Compound & Symmetry & Method & Bare plasma frequency ω$_{pl}$ [eV] \\
\hline
PuGe$_2$ & I4$_1$/amd & ML-r²SCAN & 2.28 \\
Zr3Ti4Ir9Au & P-3m1 & ML-r²SCAN & 3.13 \\
Ti$_6$NbIn$_3$ & P2$_1$/m & ML-r²SCAN & 1.42 \\
La$_2$Y$_4$Ni$_6$B$_{12}$Ir$_9$ & P4mm & ML-r²SCAN & 2.97 \\
Ca$_2$OsH$_2$ & I4/mmm & ML-r²SCAN & 3.08 \\
Nb$_4$ZnC$_2$As & P-6m2 & ML-r²SCAN & 3.35 \\
Cu$_4$Cr$_2$InSi & P-6m2 & ML-r²SCAN & 3.16 \\
ScW$_3$Mo$_8$ & P-6m2 & ML-r²SCAN & 5.50 \\
Ac$_2$Ni$_3$RhGe$_4$ & R3m & ML-r²SCAN & 3.90 \\
Fe$_2$Rh$_5$Cu & P31m & ML-r²SCAN & 4.08 \\
Y$_3$Rh$_4$As$_4$ & Immm & ML-r²SCAN & 2.76 \\
NiIr2Pt2Rh6 & Pmm2 & ML-r²SCAN & 5.03 \\